Values estimated by a neural network for real and hypothetical materials (not simulated directly)

[ML-r²SCAN] LaPtTl (Pnma): B0 = 86 GPa
[ML-r²SCAN] Rh4Pt2PdSn4Ni (P3): shear modulus μ = 47.9 GPa
[ML-r²SCAN+rVV10] R-3m Ba3Nb2O8(01-12) on Pm-3m SrTiO3(100), fit 3 (remark: this method failed a lab check): interfacial work of separation = 1.19 J/m^2
[ML-r²SCAN] Sc5P4O (I4): intrinsic resistivity at 300 K = 21.7 μΩ cm